formula & symmetry & case & functional & remark & result \\
\hline
monoclinic Tl$_2$SnHfSe$_4$ (thallium tin hafnium selenide) & P2/m & - & ML-HSE06 & - & predicted bandgap energy 0.3 eV \\
triclinic Br$_4$Cu$_3$Mn$_2$O$_{12}$Te$_4$ & P$\bar{1}$ & - & ML-r2SCAN+rVV10 & - & hole effective mass 10 m₀ \\
tetragonal ScFe$_2$Si$_5$ (scandium iron silicide) & I4/mmm & Sc/Fe site exchange, charge: 0 & ML-r²SCAN & - & energy cost of swapping two nearby atoms 3.3 eV \\
Zn3Fe2MoO9 & P63/mmc & - & ML-r2SCAN+U & - & hole effective mass 3.2 m₀ \\
monoclinic Ba$_7$Cu$_{10}$O$_{19}$Sb$_2$ & P2$_1$/c & - & ML-r2SCAN+U & without LO-TO splitting & ω$_{max}$(Γ) 720 cm^-1 \\
AlICl$_{6}$ & P2$_{1}$, No. 4 & O$_\text{Cl}$ defect & ML-r2SCAN+rVV10 with HSE06 band edges & further charges may be stable & transition level ε(0/1-) measured from the VBM 1.8 eV \\
monoclinic Zr$_3$TiSn$_4$O$_{12}$ (zirconium titanium tin oxide) & Pm & (10$\bar{1}$) surface plane, from the bulk band edges & ML-r²SCAN & - & ionization energy 5.3 eV \\
pyrochlore O$_7$Ti$_2$Tm$_2$ & - & Ge substituting for Ti (GeTi) & ML-HSE06 & further charges may be stable; 4f levels left out & transition level ε(0/1-) measured from the VBM 4.1 eV \\